{"formula": "amorphous indium tin tungsten gallium oxide (W/(In+Sn+W+Ga) = 0.16, Sn/(In+Sn+W+Ga) = 0.15, Ga/(In+Sn+W+Ga) = 0.09)", "xc": "ML-r2SCAN+rVV10", "remark": "a learned potential made the glass", "dens. [g/cm^3]": 6.78}
{"formula": "amorphous indium gallium silicon oxide (Ga/(In+Ga+Si) = 0.21, Si/(In+Ga+Si) = 0.11)", "xc": "ML-r2SCAN+rVV10", "remark": "a learned potential made the glass", "dens. [g/cm^3]": 6.09}
{"formula": "amorphous Hf77Ti15Si8 oxide", "xc": "ML-r2SCAN+rVV10", "remark": "a learned potential made the glass", "dens. [g/cm^3]": 8.15}
{"formula": "amorphous Al50Te31Ta19 oxide", "xc": "ML-r2SCAN+rVV10", "remark": "a learned potential made the glass", "dens. [g/cm^3]": 5.12}
{"formula": "amorphous aluminum lanthanum scandium oxide (Al0.55La0.41Sc0.04O1.5)", "xc": "ML-r2SCAN+rVV10", "remark": "a learned potential made the glass", "dens. [g/cm^3]": 4.71}
{"formula": "amorphous As12Y88", "xc": "ML-r2SCAN+rVV10", "remark": "a learned potential made the glass", "dens. [g/cm^3]": 4.69}
{"formula": "amorphous tantalum germanium niobium oxide (Ge/(Ta+Ge+Nb) = 0.14, Nb/(Ta+Ge+Nb) = 0.04)", "xc": "ML-r2SCAN+rVV10", "remark": "a learned potential made the glass", "dens. [g/cm^3]": 6.89}
{"formula": "amorphous Hf55Si25Al20 oxynitride with 19% N", "xc": "ML-r2SCAN+rVV10", "remark": "a learned potential made the glass", "dens. [g/cm^3]": 6.87}
{"formula": "amorphous titanium hafnium phosphorus oxide (Hf/(Ti+Hf+P) = 0.37, P/(Ti+Hf+P) = 0.15)", "xc": "ML-r2SCAN+rVV10", "remark": "a learned potential made the glass", "dens. [g/cm^3]": 5.62}
{"formula": "a-Zn–Ge–Se (6 at.% Zn, 5 at.% Ge and 89 at.% Se)", "xc": "ML-r2SCAN+rVV10", "remark": "a learned potential made the glass", "dens. [g/cm^3]": 4.27}
{"formula": "amorphous Si62Ba27Ca11 oxide", "xc": "ML-r2SCAN+rVV10", "remark": "a learned potential made the glass", "dens. [g/cm^3]": 3.51}
{"formula": "a-Ga–Ge–Te (26 at.% Ga, 5 at.% Ge and 69 at.% Te)", "xc": "ML-r2SCAN+rVV10", "remark": "a learned potential made the glass", "dens. [g/cm^3]": 5.40}
{"formula": "Fe–Ta–B metallic glass (58 at.% Fe, 15 at.% Ta and 27 at.% B)", "xc": "ML-r2SCAN", "remark": "a learned potential made the glass", "dens. [g/cm^3]": 9.51}
{"formula": "a-AlSiYON (22.5 at.% Al, 10.7 at.% Si, 6.3 at.% Y, 52.7 at.% O and 7.9 at.% N)", "xc": "ML-r2SCAN+rVV10", "remark": "a learned potential made the glass", "dens. [g/cm^3]": 3.36}
{"formula": "a-Bi–Sb–Te–Se (12 at.% Bi, 13 at.% Sb, 30 at.% Te and 45 at.% Se)", "xc": "ML-r2SCAN+rVV10", "remark": "a learned potential made the glass", "dens. [g/cm^3]": 5.58}
{"formula": "a-Zr–La–Ta–O (41 at.% Zr, 28 at.% La, 22 at.% Ta and 9 at.% O)", "xc": "ML-r2SCAN", "remark": "a learned potential made the glass", "dens. [g/cm^3]": 7.99}